{"compound": "YCu5 on Si(001)", "method": "ML-r²SCAN", "interfacial energy [J/m^2]": 0.4}
{"compound": "CsGdHfP2S10", "space_group": "#12", "method": "ML-HSE", "predicted band-gap energy [eV]": 3.0}
{"compound": "Y41.2La1.8Sr1.3O35.7N20.1 glass", "method": "ML-r²SCAN with HSE06's shift", "remark": "a learned potential made the glass; this method failed a lab check", "predicted Tauc gap [eV]": 3.1}
{"compound": "ML PtS2 contacted by Fe(110)", "method": "ML-r²SCAN+rVV10 with HSE06 band edges", "remark": "this method failed a lab check", "n-type barrier height [eV]": 1.3}
{"compound": "Co3NiPt4", "space_group": "#139", "system": "Pt–Co antisite pair, charge: 0", "method": "ML-r²SCAN", "energy required to interchange two atoms on nearby lattice sites [eV]": 0.3}
{"compound": "amorphous Ge22Se78", "method": "ML-HSE", "remark": "a learned potential made the glass", "predicted gap without tail states [eV]": 2.4}
{"compound": "V4P3(001)", "space_group": "#12", "method": "ML-r²SCAN", "surface energy [J/m^2]": 1.8}
{"compound": "Y4SiPt5", "space_group": "#12", "method": "ML-r²SCAN", "ΔEf [eV per atom]": -1.2}
{"compound": "Si/Si0.15625Ge0.84375 on Si(110)", "method": "ML-HSE06 + spin-orbit coupling", "remark": "this method failed a lab check", "valence band offset ΔEv (positive if lower in Si0.15625Ge0.84375) [eV]": -0.9}
{"compound": "GdThAl3Ni12Hg3", "space_group": "#14", "method": "ML-r²SCAN", "ΔEf [eV per atom]": -0.3}
{"compound": "Sr2Y2Mg3In2S11", "space_group": "#166", "method": "ML-r²SCAN", "hole effective mass mp* [m_0]": 1.6}
{"compound": "YNaO3", "space_group": "Pnma", "system": "(100) surface, from the bulk band edges", "method": "ML-HSE", "ionization potential (IP) [eV]": 5.8}